Neural-network predictions for possibly hypothetical materials (not simulated directly):

According to ML-r²SCAN, MgAl10O16 [#160] has a formation energy of -3.27 eV per atom.